Within an ML model of a learned potential, SiO$_{2}$-La$_{2}$O$_{3}$-MgO glass (molar ratio 88.4:5.3:6.3) is found to have a density of 2.6 g/cm³.
amorphous Ge34As15Se51 was studied in an ML model of a learned potential, where its density equals 4.4 g/cm³.
a-TaSiLaON (16.2 at.% Ta, 11.5 at.% Si, 6.1 at.% La, 52.9 at.% O and 13.2 at.% N) was studied in an ML model of a learned potential, where its density equals 5.9 g/cm³.
amorphous Si55Al45 oxynitride with 17% N was studied in an ML model of a learned potential, where its density equals 2.6 g/cm³.
a-Te-Sb-Si-Se (17 at.% Sb, 9 at.% Si and 5 at.% Se, balance Te) was studied in an ML model of a learned potential, where its density equals 5.5 g/cm³.
a-Te-As-Al (35 at.% As and 5 at.% Al, balance Te) was studied in an ML model of a learned potential, where its density equals 5.3 g/cm³.
Within an ML model of a learned potential, amorphous Si84Al16 oxynitride with 30% N is found to have a density of 2.6 g/cm³.
Within an ML model of a learned potential, a-As-S-Ga (24 at.% S and 22 at.% Ga, balance As) is found to have a density of 4.2 g/cm³.
Within an ML model of a learned potential, a-S-Sb-Si (24 at.% Sb and 19 at.% Si, balance S) is found to have a density of 2.8 g/cm³.
Within an ML model of a learned potential, amorphous Si51Eu27Ta22 oxynitride with 39% N is found to have a density of 4.8 g/cm³.
a-Se-Si-S-Te (12 at.% Si, 12 at.% S and 8 at.% Te, balance Se) was studied in an ML model of a learned potential, where its density equals 3.7 g/cm³.
a-Te-Si-Sb (19 at.% Si and 15 at.% Sb, balance Te) was studied in an ML model of a learned potential, where its density equals 5.0 g/cm³.
Within an ML model of a learned potential, amorphous aluminum silicon yttrium oxide (Si/(Al+Si+Y) = 0.27, Y/(Al+Si+Y) = 0.1) is found to have a density of 3.0 g/cm³.
Within an ML model of a learned potential, a-Te-Ge-Se (15 at.% Ge and 14 at.% Se, balance Te) is found to have a density of 5.3 g/cm³.
Within an ML model of a learned potential, amorphous Si64Ti27Y9 oxynitride with 27% N is found to have a density of 3.2 g/cm³.
Within an ML model of a learned potential, amorphous Ga30Ge14Si9S47 is found to have a density of 3.3 g/cm³.
Within an ML model of a learned potential, SiO$_{2}$-Y$_{2}$O$_{3}$-Al$_{2}$O$_{3}$ glass (molar ratio 88.3:6.1:5.6) is found to have a density of 2.5 g/cm³.
Within an ML model of a learned potential, amorphous As22Ga9Ge9S60 is found to have a density of 3.0 g/cm³.
a-AlLaON (26.3 at.% Al, 17.5 at.% La, 37.1 at.% O and 19.1 at.% N) was studied in an ML model of a learned potential, where its density equals 4.6 g/cm³.
a-Si-S-As (31 at.% S and 25 at.% As, balance Si) was studied in an ML model of a learned potential, where its density equals 2.8 g/cm³.
Within an ML model of a learned potential, amorphous Al57Se43 oxynitride with 37% N is found to have a density of 3.7 g/cm³.
Within an ML model of a learned potential, a-Ge-Se-Sc-Te-Sb (25 at.% Se, 19 at.% Sc, 19 at.% Te and 9 at.% Sb, balance Ge) is found to have a density of 4.8 g/cm³.
amorphous Si59Y26Al15 oxide was studied in an ML model of a learned potential, where its density equals 3.1 g/cm³.
amorphous silicon aluminum tantalum oxide (Al/(Si+Al+Ta) = 0.34, Ta/(Si+Al+Ta) = 0.03) was studied in an ML model of a learned potential, where its density equals 2.5 g/cm³.
amorphous tellurium aluminum yttrium oxide (Te0.77Al0.18Y0.05O1.885) was studied in an ML model of a learned potential, where its density equals 4.5 g/cm³.
amorphous As28Sb20Si8Te44 was studied in an ML model of a learned potential, where its density equals 5.4 g/cm³.
a-YSiON (24.4 at.% Y, 16.3 at.% Si, 39.8 at.% O and 19.6 at.% N) was studied in an ML model of a learned potential, where its density equals 4.4 g/cm³.
a-SiYON (32.4 at.% Si, 4.4 at.% Y, 46.8 at.% O and 16.4 at.% N) was studied in an ML model of a learned potential, where its density equals 2.8 g/cm³.
a-AlTeON (21.2 at.% Al, 18.8 at.% Te, 40.8 at.% O and 19.2 at.% N) was studied in an ML model of a learned potential, where its density equals 4.2 g/cm³.
a-YAlSiON (17 at.% Y, 13.3 at.% Al, 10.1 at.% Si, 47.7 at.% O and 11.9 at.% N) was studied in an ML model of a learned potential, where its density equals 4.0 g/cm³.
amorphous germanium magnesium oxide (Ge0.78Mg0.22O1.78) was studied in an ML model of a learned potential, where its density equals 3.4 g/cm³.
amorphous silicon yttrium oxide (Si0.83Y0.17O1.915) was studied in an ML model of a learned potential, where its density equals 2.6 g/cm³.